Estimated by a model fitted to DFT

tetragonal lanthanum oxyfluoride (101) covered by rhombohedral alumina(0001) by ML-r2SCAN+rVV10 -> work per unit area to separate the interface into two free surfaces 1.69 J/m2
Im-3m Li(110) on P-3m1 CaCd2P2(10-11) by ML-r2SCAN+rVV10 (remark: this method failed a lab check: work of separation) -> work per unit area to separate the interface into two free surfaces 1.19 J/m2
Im-3m Nb(110) on Pa-3 ZnSe2(110) by ML-r2SCAN+rVV10 (remark: this method failed a lab check: work of separation) -> work per unit area to separate the interface into two free surfaces 3.18 J/m2
monoclinic Pt$_{3}$Si(110) covered by hexagonal SrAg$_{5}$(10-10) by ML-r2SCAN+rVV10 -> work per unit area to separate the interface into two free surfaces 2.56 J/m2
tetragonal KGa$_{3}$(112) covered by cubic cobalt monosilicide (100) by ML-r2SCAN+rVV10 (remark: this method failed a lab check: work of separation) -> work per unit area to separate the interface into two free surfaces 1.98 J/m2
cubic strontium titanate (110) covered by tetragonal titanium trialuminide (001) by ML-r2SCAN+rVV10 (remark: this method failed a lab check: work of separation) -> work per unit area to separate the interface into two free surfaces 1.72 J/m2
α-Al(111) covered by bcc lithium(111) by ML-r2SCAN+rVV10 -> work per unit area to separate the interface into two free surfaces 1.44 J/m2
hexagonal titanium(0001) covered by hexagonal Y$_{5}$Ge$_{3}$(10-10) by ML-r2SCAN+rVV10 -> work per unit area to separate the interface into two free surfaces 3.12 J/m2
perovskite calcium stannate (100) covered by cubic SrPd$_{2}$(110) by ML-r2SCAN+rVV10 (remark: this method failed a lab check: work of separation) -> work per unit area to separate the interface into two free surfaces 1.97 J/m2
half-Heusler yttrium platinum antimonide (100) covered by tetragonal InGaSb$_{2}$(100) [zincblende (110)] by ML-r2SCAN+rVV10 -> work per unit area to separate the interface into two free surfaces 1.11 J/m2
Pnnm NiSb2(101) on F-43m ScPdSb(110) by ML-r2SCAN+rVV10 (remark: this method failed a lab check: work of separation) -> work per unit area to separate the interface into two free surfaces 1.54 J/m2
monoclinic Ba$_{3}$As$_{14}$(010) covered by C15 MgCu$_{2}$(110) by ML-r2SCAN+rVV10 (remark: this method failed a lab check: work of separation) -> work per unit area to separate the interface into two free surfaces 1.61 J/m2
Fm-3m NbN(100) on Fm-3m Co(110) by ML-r2SCAN+rVV10 -> work per unit area to separate the interface into two free surfaces 2.53 J/m2
tetragonal tantalum arsenide (101) covered by α-MoGe$_{2}$(001) by ML-r2SCAN+rVV10 -> work per unit area to separate the interface into two free surfaces 3.65 J/m2
P4mm PbTiO3(100) on Fm-3m Rb2O(110) by ML-r2SCAN+rVV10 -> work per unit area to separate the interface into two free surfaces 1.65 J/m2
NaCl-type erbium arsenide (100) covered by orthorhombic copper germanide (001) by ML-r2SCAN+rVV10 -> work per unit area to separate the interface into two free surfaces 1.71 J/m2
Pmmn Cu3Sn(100) on Fm-3m PbTe(111) by ML-r2SCAN+rVV10 (remark: this method failed a lab check: work of separation) -> work per unit area to separate the interface into two free surfaces 0.65 J/m2
cubic lithium iodide (110) covered by cubic ErAuSn(110) by ML-r2SCAN+rVV10 -> work per unit area to separate the interface into two free surfaces 0.74 J/m2
rhombohedral La$_{2}$GeI$_{2}$(0001) covered by cubic yttrium dodecaboride (111) by ML-r2SCAN+rVV10 (remark: this method failed a lab check: work of separation) -> work per unit area to separate the interface into two free surfaces 0.3 J/m2
cubic potassium oxide (111) covered by L21 Co$_{2}$FeAl(111) by ML-r2SCAN+rVV10 (remark: this method failed a lab check: work of separation) -> work per unit area to separate the interface into two free surfaces 0.49 J/m2
rhombohedral calcium hexafluoroplatinate (01-12) covered by cubic lithium telluride (110) by ML-r2SCAN+rVV10 -> work per unit area to separate the interface into two free surfaces 0.74 J/m2
cubic lanthanum monotelluride (100) covered by cubic MgPd(100) by ML-r2SCAN+rVV10 -> work per unit area to separate the interface into two free surfaces 2.12 J/m2
Pnma Ir3Si4(100) on Pnnm CaBr2(100) by ML-r2SCAN+rVV10 (remark: this method failed a lab check: work of separation) -> work per unit area to separate the interface into two free surfaces 0.47 J/m2
body-centered tetragonal indium(001) covered by hexagonal cobalt(10-11) by ML-r2SCAN+rVV10 -> work per unit area to separate the interface into two free surfaces 2.32 J/m2
loellingite iron diarsenide (010) covered by tetragonal CuBSe$_{2}$(101) by ML-r2SCAN+rVV10 -> work per unit area to separate the interface into two free surfaces 0.78 J/m2
orthorhombic Sr$_{2}$PdO$_{3}$(001) covered by orthorhombic YGe$_{3}$(001) by ML-r2SCAN+rVV10 (remark: this method failed a lab check: work of separation) -> work per unit area to separate the interface into two free surfaces 0.97 J/m2
cubic ZrMo$_{2}$(110) covered by cubic YIr$_{2}$(110) by ML-r2SCAN+rVV10 -> work per unit area to separate the interface into two free surfaces 5.99 J/m2
4H-CdBr$_{2}$(0001) covered by trigonal BaMg$_{2}$P$_{2}$(0001) by ML-r2SCAN+rVV10 -> work per unit area to separate the interface into two free surfaces 0.27 J/m2
marcasite-type nickel diantimonide (110) covered by L21 Co$_{2}$FeAl(110) by ML-r2SCAN+rVV10 -> work per unit area to separate the interface into two free surfaces 2.89 J/m2
orthorhombic Ca$_{3}$VN$_{3}$(100) covered by hexagonal molybdenum disulfide (0001) by ML-r2SCAN+rVV10 -> work per unit area to separate the interface into two free surfaces 0.77 J/m2
cubic LaRu$_{2}$(100) covered by cubic AuZn(111) by ML-r2SCAN+rVV10 -> work per unit area to separate the interface into two free surfaces 3.09 J/m2
tetragonal Ba$_{2}$HfS$_{4}$(001) covered by tetragonal strontium tungstate (001) by ML-r2SCAN+rVV10 -> work per unit area to separate the interface into two free surfaces 0.51 J/m2